README: all listed values are machine-learned estimates of what the stated method would give and should not be cited as calculations or measurements. Some random noise has been added.

The ML-r2SCAN data give the relaxed separation work (lower of the values for leaving the impurity on the film or on the substrate) for CoAl(110) in contact with ZrO2(-111) (baddeleyite structure) across an interface containing B at a dose of 8.3e14 cm^-2 (remark: not checked against measurements) as 1.1 J/m2.
If you need the separation energy per unit area (after relaxation, impurity kept on the side that minimizes the energy) for the TiN(001)/TaSi2(10-11) (C40 structure) interface with Al at 0.42 monolayer coverage (remark: this method has passed no lab check, and failed one on pairs that react), ML-r2SCAN+rVV10 gives 1.4 J/m2.
The segregation energy (minimum dopant energy over interface sites minus its energy within the semiconductor) that ML-r2SCAN assigns to an interstitial Cl atom placed at the Co-on-Ge(110) interface (remark: an idealized interface) is about -2.5 eV.
The ML-HSE06 number for the complex binding energy (sum of the two neutral formation energies minus that of the neutral pair) of SiGe containing H occupying one Ge site and substitutional Ru on the Ge site as nearest neighbours is 0.3 eV.
Based on ML-r2SCAN+rVV10, the work of separation (relaxed separated slabs minus the joined interface, per unit area, with the impurity on its preferred side) for the Nb(110)/LaScO3(010) (orthorhombic perovskite structure) boundary decorated with 4.6 B atoms per square nanometre (remark: this method failed a lab check: a work of adhesion's change between two substrates) is estimated at 2.4 J/m2.
When a single F interstitial at an interface site in the Rh2Sb/Si(001) stack (remark: an idealized interface) is treated with ML-r2SCAN, the interfacial segregation energy (energy at the preferred interface site, taking the semiconductor interior as zero) is about -1.2 eV.
Based on ML-HSE06, the binding energy (neutral pair relative to its separate neutral parts, positive if bound) for C occupying one N site immediately neighbouring interstitial Cr in Si3N4 (P63/m) is estimated at 4.4 eV.
